Values estimated by a neural network (not simulated directly)

We ran ML-r²SCAN+rVV10 on the orthorhombic V2B3 (010)/tetragonal BaNb7O9 (001) interface and found that its work function of V2B3 minus that of BaNb7O9 is 0.97 eV. We ran ML-r²SCAN+rVV10 on the cubic niobium (110)/tetragonal CoPt (001) interface and found that its work function of Nb minus that of CoPt is -0.33 eV. When the tungsten (110) (Im-3m)/PrB (010) (Cmcm) interface is calculated with ML-r²SCAN+rVV10, the work function of W minus that of PrB is 1.78 eV. When the cubic vanadium dihydride (111)/Mn2Si (001) (Pnma) interface is calculated with ML-r²SCAN+rVV10, the work function of VH2 minus that of Mn2Si is 0.21 eV. When the hexagonal magnesium (0001)/hexagonal tungsten carbide (11-20) interface is calculated with ML-r²SCAN+rVV10, the work function of Mg minus that of WC is -0.90 eV. When the cubic copper disulfide (110)/cubic trichromium silicide (100) interface is calculated with ML-r²SCAN+rVV10, the work function of CuS2 minus that of Cr3Si is 1.20 eV. We ran ML-r²SCAN+rVV10 on Fm-3m ScS(100) on Pbam Y4C5(100) and found that its work function of ScS minus that of Y4C5 is -0.75 eV. We ran ML-r²SCAN+rVV10 on the tetragonal pentatungsten trisilicide (100)/titanium disilicide (001) (Cmcm) interface, lattice match 4 and found that its work function of W5Si3 minus that of TiSi2 is -0.12 eV. When P21/m Nb2Se3(10-1) on Pm-3m YbHg(111) is calculated with ML-r²SCAN+rVV10, the work function of Nb2Se3 minus that of YbHg is 1.89 eV. When the tetragonal indium (101)/cubic LuRh2 (111) interface is calculated with ML-r²SCAN+rVV10, the work function of In minus that of LuRh2 is -0.23 eV. When the tetragonal molybdenum disilicide (110)/cubic nickel monoaluminide (111) interface, lattice match 3 is calculated with ML-r²SCAN+rVV10, the work function of MoSi2 minus that of NiAl is -0.27 eV. When the cubic YPd3 (111)/hexagonal ruthenium (0001) interface, lattice match 2 is calculated with ML-r²SCAN+rVV10, the work function of YPd3 minus that of Ru is -0.97 eV. When the tetragonal VNi3 (112)/tetragonal dimolybdenum boride (001) interface is calculated with ML-r²SCAN+rVV10, the work function of VNi3 minus that of Mo2B is 0.11 eV. We ran ML-r²SCAN+rVV10 on the orthorhombic BaAg2 (011)/cubic LaCd (100) interface and found that its work function of BaAg2 minus that of LaCd is -0.88 eV. We ran ML-r²SCAN+rVV10 on P63/mmc VP(10-10) on I41/amd YSi2(001), fit 2 and found that its work function of VP minus that of YSi2 is 0.33 eV. When P63/mmc Ti2AlC(0001) on Pnma Ni3Si2(001) is calculated with ML-r²SCAN+rVV10, the work function of Ti2AlC minus that of Ni3Si2 is 0.09 eV.